Surrogate-model predictions for materials that may not exist

Calculations on SrSi/H-terminated diamond (001) with ML-r2SCAN with HSE06 band edges (remark: this method failed a lab check) yield an electron injection barrier of 2.90 eV. With ML-r2SCAN with HSE06 band edges, we obtain for MgEr/F-terminated diamond (111) (remark: this method failed a lab check; 4f levels left out) an electron injection barrier of 0.56 eV.